{"formula": "Cr (110)/MgWO₄ (010) interface", "xc": "ML-r2SCAN+rVV10 with HSE06 band edges", "n-type SBH [eV]": 0.54}
{"formula": "Cd (0001)/CdF₂ (111) interface", "xc": "ML-r2SCAN+rVV10 with HSE06 band edges", "n-type SBH [eV]": 0.19}